{"compound": "strontium monofluorophosphate", "space_group": "P2_1/c", "method": "ML-r2SCAN meta-GGA", "conduction-band polaron mass [m_0]": 1.02}
{"compound": "K2NiO2", "space_group": "Immm", "method": "ML-r2SCAN+U", "conduction-band polaron mass [m_0]": 7.2}
{"compound": "ZrSnI6", "space_group": "P-31c", "method": "ML-r2SCAN+rVV10 and r2SCAN", "conduction-band polaron mass [m_0]": 3.61}
{"compound": "AgC3ON3", "space_group": "Pbca", "method": "ML-r2SCAN meta-GGA", "conduction-band polaron mass [m_0]": 8.4}
{"compound": "LaH2Br", "space_group": "R-3m", "method": "ML-r2SCAN+rVV10 and r2SCAN", "conduction-band polaron mass [m_0]": 2.48}
{"compound": "sodium niobate", "space_group": "Fd-3m", "method": "ML-r2SCAN meta-GGA", "conduction-band polaron mass [m_0]": 1.24}
{"compound": "W2SeS3", "space_group": "P3m1", "method": "ML-r2SCAN+rVV10 and r2SCAN", "conduction-band polaron mass [m_0]": 0.52}
{"compound": "Sr2TiGeO6", "space_group": "C2/m", "method": "ML-r2SCAN meta-GGA", "conduction-band polaron mass [m_0]": 2.26}
{"compound": "NaTaO2", "space_group": "P-6m2", "method": "ML-r2SCAN meta-GGA", "conduction-band polaron mass [m_0]": 0.91}
{"compound": "NiScIO6", "space_group": "P-31c", "method": "ML-r2SCAN meta-GGA", "conduction-band polaron mass [m_0]": 0.87}
{"compound": "Cs2GaSiNiP3S7", "space_group": "P2_1", "method": "ML-r2SCAN+rVV10 and r2SCAN", "conduction-band polaron mass [m_0]": 5.0}
{"compound": "CsSrH3", "space_group": "Pm-3m", "method": "ML-r2SCAN meta-GGA", "conduction-band polaron mass [m_0]": 0.72}
{"compound": "Na8Sn7GeAs8", "space_group": "I4_1/a", "method": "ML-r2SCAN+rVV10 and r2SCAN", "conduction-band polaron mass [m_0]": 0.276}
{"compound": "Rb3InSe3", "space_group": "C2/m", "method": "ML-r2SCAN+rVV10 and r2SCAN", "conduction-band polaron mass [m_0]": 0.47}
{"compound": "LiBeP", "space_group": "P6_3mc", "method": "ML-r2SCAN+rVV10 and r2SCAN", "conduction-band polaron mass [m_0]": 0.389}
{"compound": "SbAl3Se6", "space_group": "P2_1/m", "method": "ML-r2SCAN+rVV10 and r2SCAN", "conduction-band polaron mass [m_0]": 1.06}